Estimates for ideal, clean interfaces

Task: estimate the surrogate r2SCAN+rVV10 result for monoclinic MoO₂ (10-1) covered by hexagonal WC (11-20).
Answer: work of separation 4.65 J/m²

Task: estimate the surrogate r2SCAN+rVV10 result for P6/mmm La10Si8O3(10-10) on P21212 Pd7Se4(010).
Answer: work of separation 3.06 J/m²

Task: estimate the surrogate r2SCAN+rVV10 result for tetragonal TiAl (101) covered by cubic MgPd (111).
Answer: work of separation 3.17 J/m²

Task: estimate the surrogate r2SCAN+rVV10 result for Pmmn Cu3Sn(001) on P-3m1 La2O2Se(01-11) (remark: this method failed a lab check: work of separation).
Answer: work of separation 0.67 J/m²

Task: estimate the surrogate r2SCAN+rVV10 result for rhombohedral MoS₂ (0001) covered by hexagonal MnAs (10-10) (remark: this method failed a lab check: work of separation).
Answer: work of separation 0.31 J/m²

Q: What does surrogate r2SCAN+rVV10 give for hexagonal CrSb (10-10) covered by cubic TiN (100)?
A: The work of separation is 0.66 J/m².

Q: What does surrogate r2SCAN+rVV10 give for cubic La₂O₃ (110) covered by hexagonal PdTe (10-10) (remark: this method failed a lab check: work of separation)?
A: The work of separation is 0.82 J/m².

Q: What does surrogate r2SCAN+rVV10 give for rhombohedral KNdTe₂ (10-11) covered by cubic PbSe (100)?
A: The work of separation is 0.37 J/m².

Task: estimate the surrogate r2SCAN+rVV10 result for trigonal MgO₂H₂ (0001) covered by orthorhombic FeAl₆ (001) (remark: this method failed a lab check: work of separation).
Answer: work of separation 0.56 J/m²

Q: What does surrogate r2SCAN+rVV10 give for cubic NaCl (100) covered by normal spinel MgIn₂S₄ (100)?
A: The work of separation is 0.25 J/m².

Task: estimate the surrogate r2SCAN+rVV10 result for rhombohedral NaN₃ (11-20) covered by orthorhombic Mo₂C (010) (remark: this method failed a lab check: work of separation).
Answer: work of separation 1 J/m²

Q: What does surrogate r2SCAN+rVV10 give for Fm-3m LiBr(110) on Fm-3m RbI(100)?
A: The work of separation is 0.21 J/m².

Q: What does surrogate r2SCAN+rVV10 give for Rh (001)/Ti-terminated 312 MAX-structured Ti₃SiC₂ (0001) (remark: this method has passed no lab check, and failed one on pairs that react)?
A: The work of separation is 6.35 J/m².

Task: estimate the surrogate r2SCAN+rVV10 result for tetragonal TaAs (103) covered by MgCu2-type ScNi₂ (111).
Answer: work of separation 3.03 J/m²

Task: estimate the surrogate r2SCAN+rVV10 result for orthorhombic Ca₂SnO₄ (010) covered by PbFCl-type NdSF (001).
Answer: work of separation 1.04 J/m²

Q: What does surrogate r2SCAN+rVV10 give for I4/mmm Pt2Si(100) on P42/mnm GeO2(110) (remark: this method failed a lab check: work of separation)?
A: The work of separation is 1.04 J/m².

Task: estimate the surrogate r2SCAN+rVV10 result for Pnma SrH2(001) on F-43m BP(111)B.
Answer: work of separation 1.15 J/m²

Q: What does surrogate r2SCAN+rVV10 give for cubic GaN (110) covered by pyrochlore-type La₂Zr₂O₇ (110)?
A: The work of separation is 0.99 J/m².

Q: What does surrogate r2SCAN+rVV10 give for tetragonal GeO₂ (110) covered by full-Heusler Co₂MnSn (110) (remark: this method failed a lab check: work of separation)?
A: The work of separation is 1.57 J/m².

Q: What does surrogate r2SCAN+rVV10 give for Pnnm CuSe2(101) on P6/mmm ThNi2(10-10)?
A: The work of separation is 3.44 J/m².

Q: What does surrogate r2SCAN+rVV10 give for monoclinic Cu₂SiSe₃ (010) covered by orthorhombic Fe₃Al₂Si₄ (021) (remark: this method failed a lab check: work of separation)?
A: The work of separation is 1.55 J/m².

Task: estimate the surrogate r2SCAN+rVV10 result for trigonal Ti₂O (01-11) covered by tetragonal Mo₃B₂ (110).
Answer: work of separation 4.55 J/m²

Task: estimate the surrogate r2SCAN+rVV10 result for orthorhombic HfSi (210) covered by body-centered cubic Mo (110).
Answer: work of separation 3.99 J/m²

Task: estimate the surrogate r2SCAN+rVV10 result for CuPd (110)/Ca-terminated orthorhombic perovskite-structured CaZrO₃ (010) (remark: this method failed a lab check: a work of adhesion's change between two substrates).
Answer: work of separation 1.18 J/m²

Q: What does surrogate r2SCAN+rVV10 give for Pm-3n Nb3Sn(111) on Fm-3m Rh2P(111)?
A: The work of separation is 3.72 J/m².

Task: estimate the surrogate r2SCAN+rVV10 result for rhombohedral CuAlO₂ (01-12) covered by orthorhombic Hf₃AlN (021) (remark: this method failed a lab check: work of separation).
Answer: work of separation 2.45 J/m²

Q: What does surrogate r2SCAN+rVV10 give for cubic AgBr (100) covered by monoclinic Co₂Al₉ (001) (remark: this method failed a lab check: work of separation)?
A: The work of separation is 1.19 J/m².

Q: What does surrogate r2SCAN+rVV10 give for orthorhombic InOF (101) covered by face-centered cubic Pb (110) (remark: this method failed a lab check: work of separation)?
A: The work of separation is 0.74 J/m².

Task: estimate the surrogate r2SCAN+rVV10 result for δ-TaNi₃ (100) covered by monoclinic NbAs₂ (20-1).
Answer: work of separation 3.52 J/m²

Q: What does surrogate r2SCAN+rVV10 give for tetragonal CoPt (001) covered by hexagonal YGa₂ (10-11)?
A: The work of separation is 3.68 J/m².

Q: What does surrogate r2SCAN+rVV10 give for orthorhombic Li₂PdO₂ (011) covered by hexagonal InN (10-10)?
A: The work of separation is 0.98 J/m².

Q: What does surrogate r2SCAN+rVV10 give for cubic PbS (100) covered by trigonal PtS₂ (0001)?
A: The work of separation is 0.4 J/m².